ML estimates (not simulated directly)

We ran ML-DFT-r2SCAN on a single Ti ↔ Ra site swap in O11 Ra1 Ti5 (P2₁/c) (charge: 0) and found that its energy to exchange two nearby atoms is 4.57 eV.
When F-terminated diamond(111) covered by IrSi is calculated with ML-r²SCAN with HSE06 band edges (remark: this method failed a lab check), the electron barrier is 1.09 eV.
We ran ML-r²SCAN+rVV10 with HSE06 band edges on the I4/mmm Gd₂BiO₂(001)/F4̄3m BeSe(110) contact (remark: this method failed a lab check; 4f levels left out) and found that its electron barrier is 1.05 eV.
When an Au(110) contact to single-layer MoSSe (S side down) is calculated with ML-r²SCAN+rVV10 with HSE06 band edges (remark: this method failed a lab check), the electron barrier is 0.38 eV.
We ran ML-DFT-r2SCAN on Co4 La1 Ni1 (F4̄3m) and found that its shear modulus is 22.3 GPa.
We ran ML-r²SCAN+rVV10 with HSE06 band edges on R-3c AlF3(0001) on Cmc21 Ag2GeS3(010) and found that its valence offset (film less substrate) is -6.10 eV.
When Ag3 Cu1 In2 O24 S6 (P1̄) is calculated with ML-r²SCANh, the formation energy is -1.31 eV per atom.
When the (110) surface of LaTe2 (Fm-3m) is calculated with ML-DFT-r2SCAN, the work function is 4.33 eV.